ML-r2SCAN+rVV10 predicts that non-crystalline 60.6HfO2·21.2Al2O3·18.2TiO2 (remark: a learned potential made the glass) has an energy of formation from the elements of -3.5 eV/atom.
ML-r2SCAN+rVV10 gives non-crystalline In16Ge16Se40S28 (remark: a learned potential made the glass) an energy of formation from the elements of -0.4 eV/atom.
ML-r2SCAN+rVV10 predicts that non-crystalline 32.3Ta2O5·49.6ZrO2·12.8Na2O·5.3La2O3 (remark: a learned potential made the glass) has an energy of formation from the elements of -3.2 eV/atom.
ML-r2SCAN+rVV10 predicts that amorphous Ga6P66Te28 (remark: a learned potential made the glass) has an energy of formation from the elements of 0.1 eV/atom.
ML-r2SCAN+rVV10 gives non-crystalline 52SnO2·48HfO2 (remark: a learned potential made the glass) an energy of formation from the elements of -2.7 eV/atom.
ML-r2SCAN+rVV10 gives non-crystalline (SnO2)0.561(Ga2O3)0.223(In2O3)0.216 (remark: a learned potential made the glass) an energy of formation from the elements of -1.8 eV/atom.
ML-r2SCAN+rVV10 predicts that amorphous Mo71Sr15Al14 oxynitride with 49% N (remark: a learned potential made the glass) has an energy of formation from the elements of -1.8 eV/atom.
ML-r2SCAN+rVV10 predicts that non-crystalline 72.4Al2O3·20.7MgO·6.9SiO2 (remark: a learned potential made the glass) has an energy of formation from the elements of -3.2 eV/atom.
ML-r2SCAN+rVV10 predicts that non-crystalline 74TiO2·26PbO (remark: a learned potential made the glass) has an energy of formation from the elements of -2.9 eV/atom.
ML-r2SCAN+rVV10 predicts that non-crystalline Al0.68Hf0.32O1.378N0.188 (remark: a learned potential made the glass) has an energy of formation from the elements of -3.1 eV/atom.
ML-DFT (r2SCAN) predicts that amorphous Zr67B33 (remark: a learned potential made the glass) has an energy of formation from the elements of -0.2 eV/atom.
ML-r2SCAN+rVV10 gives non-crystalline Hf0.71La0.22Si0.07O1.398N0.328 (remark: a learned potential made the glass) an energy of formation from the elements of -3.3 eV/atom.